* ordered BaHf0.5Ti1.5O5 (Cmcm): ML-DFT-r2SCAN electronic permittivity 4.89
* V3BaO8 (Cm): ML-DFT-HSE06 electronic permittivity 4.73
* SnTl2As2O6 (P-3): ML-r2SCAN and r2SCAN+rVV10 electronic permittivity 4.35
* CdCe2O2Se2 (P42/nmc): ML-r2SCAN+U and HSE06 electronic permittivity 5.70
* Ga2MgTeO6 (C2/c): ML-DFT-r2SCAN electronic permittivity 3.97
* ZrAgLiO3 (R3c): ML-DFT-HSE06 electronic permittivity 4.44
* HgCd4Te5 (I-4): ML-DFT-r2SCAN electronic permittivity by r2SCAN 8.5
* Ga9AgSb2Te2S9 (Immm): ML-DFT-r2SCAN electronic permittivity by r2SCAN 7.61
* ordered Ge0.25Si0.75S (P63mc): ML-DFT-r2SCAN electronic permittivity by r2SCAN 6.53
* Sc3AsSe6 (I-4): ML-DFT-r2SCAN electronic permittivity by r2SCAN 11.4
* BaYAgTe2Se (P2/c): ML-DFT-r2SCAN electronic permittivity 7.42
* ZnTbCsS3 (Cmcm): ML-r2SCAN and r2SCAN+rVV10 electronic permittivity 4.51